Co2 Cu6 Ge1 In3 Pd4 (space group Imma, no. 74) | ML-DFT (r2SCAN) | 700–1350 nm absorption cross section per volume of a sphere in water in the small-particle limit: 4.22 μm²/μm³
Ag2 Ca3 Li1 Sn3 (space group Pmmm, no. 47) | ML-r²SCAN+rVV10 | 700–1350 nm absorption cross section per volume of a sphere in water in the small-particle limit: 6.40 μm²/μm³
Cr6 Nb5 Ru7 Zn3 (space group P3m1, no. 156) | ML-DFT (r2SCAN) | 700–1350 nm absorption cross section per volume of a sphere in water in the small-particle limit: 2.76 μm²/μm³
Hf1 Ni4 Sc1 Sn2 (space group Pm-3m, no. 221) | ML-DFT (r2SCAN) | 700–1350 nm absorption cross section per volume of a sphere in water in the small-particle limit: 6.46 μm²/μm³
In1 Ni1 Pd1 Y1 (space group F-43m, no. 216) | ML-DFT (r2SCAN) | 700–1350 nm absorption cross section per volume of a sphere in water in the small-particle limit: 5.96 μm²/μm³
Cs1 Mg15 (space group P-6m2, no. 187) | ML-DFT (r2SCAN) | 700–1350 nm absorption cross section per volume of a sphere in water in the small-particle limit: 1.64 μm²/μm³
Ga1 Hf1 Ru1 (space group Cmcm, no. 63) | ML-DFT (r2SCAN) | 700–1350 nm absorption cross section per volume of a sphere in water in the small-particle limit: 6.76 μm²/μm³
La4 Se5 Sn1 (space group Pbam, no. 55) | ML-r²SCAN+rVV10 | 700–1350 nm absorption cross section per volume of a sphere in water in the small-particle limit: 12.6 μm²/μm³